Compound  Symmetry  Case  Functional  Solution energy E_sol (elemental solute reference) [eV]
Ti  P63/mmc  dilute Al solute  ML-r²SCAN  -1.01
tetragonal elemental tin (Sn)  I41/amd  single sulfur impurity atom  ML-r²SCAN  0.02
cubic platinum (Pt)  Fm-3m  single aluminum impurity atom  ML-r²SCAN  -2.96
α-chromium metal  -  single niobium impurity atom  ML-r²SCAN  0.77
Hf  Fm-3m  dilute Ta solute  ML-r²SCAN  0.60